Note: every value here is a machine-learned estimate of the named method's result; none was calculated or measured. Some random noise has been added.

Estimated HSE06 | the Co interstitial as a nearest neighbour of the Pd-on-Ge substitution in SiGe, ordered as zinc blende (the real alloy is random) | defect binding energy (pair and separate parts all uncharged, positive means bound) | 1.60 eV
For monolayer WS2 with As occupying one W site sitting right next to a vacant W site, the binding energy (energy released when two neutral defects form a neutral pair) expected from estimated HSE06 is 0.4 eV.
At the estimated r2SCAN+rVV10 level, the film-substrate work of separation (including relaxation, with the impurity remaining on the surface where it is more stable) for the Au(001)/NiGe(011) (MnP structure) stack with N at a dose of 5.6e14 cm^-2 between the layers (remark: this method has passed no lab check, and failed one on pairs that react) is 1.69 J/m².
[estimated r2SCAN] The segregation energy (minimum dopant energy over interface sites minus its energy within the semiconductor) for the As-on-Si substitution at the buried interface of Os-covered Si(110) (remark: an idealized interface) is about -0.7 eV.
Our estimated HSE06 estimate of the neutral complex binding energy for SiGe containing H occupying one Si site and Mn substituting for Si as nearest neighbours is about 1.30 eV.
According to estimated HSE06, the binding energy (cost of moving the two defects far apart, all species neutral) for Hf0.5Zr0.5O2 in hafnia's polar orthorhombic form, with Hf and Zr in alternate (001) planes containing a single Fe interstitial and the V_Zr defect as nearest neighbours equals about 9.1 eV.
The table lists the estimated r2SCAN+rVV10 work of separation (relaxed, with the impurity staying on whichever surface gives the lower energy) for the interface between Ni(001) and SrF2(111) (fluorite structure) containing Mn impurities at 1.3e15 cm⁻² (remark: this method failed a lab check: a work of adhesion's change between two substrates) as 0.8 J/m2.
The bulk-to-interface transfer energy (dopant energy at the best interface site minus that in the semiconductor) for the H_i defect at the boundary between Ge(110) and a film of Ti5Si3 (Mn5Si3 type) (remark: an idealized interface), according to estimated r2SCAN, is -2.03 eV.
For a system consisting of an interface holding 0.20 ML of O between Fe(110) and TiN(001) (rock salt structure) (remark: this method has passed no lab check, and failed one on pairs that react), the estimated r2SCAN+rVV10 separation energy per unit area (after relaxation, impurity kept on the side that minimizes the energy) is 1.6 J/m².
Next is a complex of the Si_Mo substitutional defect and C occupying one Mo site at nearest-neighbour separation in monolayer MoS2, where estimated HSE06 puts the binding energy (neutral pair relative to its separate neutral parts, positive if bound) at about 1.3 eV.
For the neutral-state binding energy for a pair of adjacent defects in wurtzite ZnO comprising the Ru_i defect and an interstitial C atom, the estimated HSE06 value is 4.1 eV.
